{"formula": "alpha-K2ZnBr4", "xc": "ML-DFT (r2SCAN)", "predicted band gap [eV]": 4.3}